Predictions of a model fitted to DFT for known or invented materials:

ML-r2SCAN+rVV10, without spin-orbit coupling, averaged at 300 K, over all directions run on PrRb₂Te₂Br in P3̄m1, #164 finished: avg. mh* = 0.77 m_0
ML-DFT (r2SCAN) run on PbCsAsO₄ in P2₁/m, #11 finished: effective mass of holes = 4.5 m_0
ML-DFT (r2SCAN) run on AlRbCl₄ in I4₁/a, #88 finished: effective mass of holes = 9.9 m_0
ML-r2SCAN+rVV10 run on LiSbSeS in P-1 finished: effective mass of holes = 0.58 m_0
ML-DFT (r2SCAN) run on CsYSe₂O₈ in P3̄m1, #164 finished: effective mass of holes = 7.4 m_0
ML-HSE06 with spin-orbit coupling where it matters, averaged at 300 K, over all directions run on Cd₉HfAs₃I₄Cl₉ in Pm3̄m, #221 finished: direction-averaged hole mass from HSE06 = 0.64 m_0
ML-r2SCAN+U+rVV10 run on Ga₂CoI₈ in Pc, #7 finished: effective mass of holes = 3.3 m_0
ML-DFT (r2SCAN) run on InBi₂AgS₅ in C2/m, #12 finished: effective mass of holes = 0.73 m_0
ML-r2SCAN+rVV10 run on CrAlLa₂Te₆ in C2/c, #15 finished: effective mass of holes = 0.44 m_0
ML-r2SCAN+rVV10 run on V₂Cs₄S₇ in C2/m, #12 finished: effective mass of holes = 2.43 m_0
ML-DFT (r2SCAN) run on Mg4Cd7Au2O13 in P2/m finished: effective mass of holes = 1.21 m_0
ML-r2SCAN+rVV10 run on ordered Cd₀.₇₅Mg₀.₂₅Te in I4̄2m, #121 finished: effective mass of holes = 0.70 m_0
ML-r2SCAN+rVV10 run on HfCO₄ in R3, #146 finished: effective mass of holes = 5.3 m_0
ML-r2SCAN+rVV10 run on mercury gallium selenide in C222₁, #20 finished: effective mass of holes = 0.74 m_0
ML-r2SCAN+rVV10 run on GdTlTe₂ in R3̄m, #166 finished: effective mass of holes = 0.238 m_0
ML-r2SCAN+rVV10 run on SrB₃O₃(OH)₅·H₂O in P1̄, #2 finished: effective mass of holes = 14.1 m_0